K(110)/NbB(111) stack; ML-r²SCAN+rVV10 (remark: this method failed a lab check); work of separation (WoS): 1.03 J/m²
ScBi(BO3)2 (P1); ML-DFT-r2SCAN; hole eff. mass: 2.37 m_0
non-crystalline Ge49Ti46Ga5; ML-r²SCAN+rVV10 (remark: a learned potential made the glass); mass per unit volume: 5.70 g/cm^3
junction between In0.4375Ga0.5625As0.5625P0.4375 and In0.5Al0.3125Ga0.1875P grown on InP(001); ML-HSE06+SOC (remark: this method failed a lab check); electron barrier from In0.4375Ga0.5625As0.5625P0.4375 into In0.5Al0.3125Ga0.1875P: 0.47 eV
Li7ScHf2N6 (P-31m), (10-11) surface; ML-DFT-r2SCAN; ionization energy: 3.08 eV
Cs6Np3Ag3Po3Bi4Se15 (P2/m); ML-r²SCAN+rVV10; estimated band gap: 0.57 eV
junction between In0.9375Al0.0625As0.875Sb0.125 and In0.9375Al0.0625As0.75P0.25 grown on InAs0.625P0.375(001); ML-HSE06+SOC (remark: this method failed a lab check); electron barrier from In0.9375Al0.0625As0.875Sb0.125 into In0.9375Al0.0625As0.75P0.25: 0.11 eV
tetragonal Ba2TiWO6 (I4/mmm, no. 139); ML-r²SCAN+U; shear modulus: 95 GPa
a-Al2O3 with a TaY overlayer, interfacial oxygen 4.5 nm⁻²; ML-DFT-r2SCAN (remark: a learned potential made the glass); rigid work of separation: 3.16 J/m²
amorphous Ta1O1.52N0.65 on SiGe; ML-r²SCAN with hybrid band edges, after melting in r²SCAN (remark: this method failed a lab check); electron barrier from SiGe into Ta1O1.52N0.65: 0.53 eV
Y3Sr2Ru4 (P-1); ML-DFT-r2SCAN; Drude plasma energy ħΩ_p: 2.22 eV
Cu2As deposited on AlGaN2(000-1); ML-r²SCAN with HSE06 band edges (remark: this method failed a lab check); n-type Schottky barrier height: 2.82 eV